Properties predicted by machine learning for materials that may not exist

When a largely disordered LuTi gate electrode on a-HfO<sub>2</sub>, with 2 interfacial O atoms per nm² is calculated with ML-r2SCAN (remark: a learned potential made the glass; this method failed a lab check), the effective work function of the metal on the dielectric is 3.40 eV.
When a crystalline Hf<sub>3</sub>Al gate electrode on a-Al<sub>2</sub>O<sub>3</sub> is calculated with ML-r2SCAN (remark: a learned potential made the glass; this method failed a lab check), the effective work function of the metal on the dielectric is 3.64 eV.
We ran ML-r2SCAN on Ba3Hf on amorphous ZrO2 (remark: a learned potential made the glass; this method failed a lab check) and found that its effective work function of the metal on the dielectric is 3.55 eV.
When a crystalline Ta<sub>3</sub>Lu gate electrode on a-HfO<sub>2</sub> is calculated with ML-r2SCAN (remark: a learned potential made the glass; this method failed a lab check), the effective work function of the metal on the dielectric is 3.57 eV.
When a HfNi gate electrode on a-Al<sub>2</sub>O<sub>3</sub> is calculated with ML-r2SCAN (remark: a learned potential made the glass; this method failed a lab check), the effective work function of the metal on the dielectric is 3.76 eV.
When a crystalline Ag<sub>3</sub>Nb gate electrode on a-ZrO<sub>2</sub> is calculated with ML-r2SCAN (remark: a learned potential made the glass; this method failed a lab check), the effective work function of the metal on the dielectric is 3.88 eV.
When a largely disordered AuHf gate electrode on a-HfO<sub>2</sub> is calculated with ML-r2SCAN (remark: a learned potential made the glass; this method failed a lab check), the effective work function of the metal on the dielectric is 3.58 eV.
We ran ML-r2SCAN on crystalline Al3W on amorphous HfO2 with 7 O/nm² between them (remark: a learned potential made the glass; this method failed a lab check) and found that its effective work function of the metal on the dielectric is 3.58 eV.
When a crystalline ReW gate electrode on a-Al<sub>2</sub>O<sub>3</sub> is calculated with ML-r2SCAN (remark: a learned potential made the glass; this method failed a lab check), the effective work function of the metal on the dielectric is 4.56 eV.
When a crystalline VAu gate electrode on a-Al<sub>2</sub>O<sub>3</sub> is calculated with ML-r2SCAN (remark: a learned potential made the glass; this method failed a lab check), the effective work function of the metal on the dielectric is 4.38 eV.
We ran ML-r2SCAN on a largely disordered BaZr gate electrode on a-Al<sub>2</sub>O<sub>3</sub>, with 2 interfacial O atoms per nm² (remark: a learned potential made the glass; this method failed a lab check) and found that its effective work function of the metal on the dielectric is 3.04 eV.
We ran ML-r2SCAN on a BiLa gate electrode on a-ZrO<sub>2</sub> (remark: a learned potential made the glass; this method failed a lab check) and found that its effective work function of the metal on the dielectric is 3.55 eV.